Surrogate-model predictions

Calculations on a complex of W substituting for Hf and the Co_i defect at nearest-neighbour separation in polar orthorhombic HfO2 with ML-predicted HSE06 (remark: shallow levels aren't counted) yield a -2/-3 thermodynamic level (from VBM) of 5.01 eV.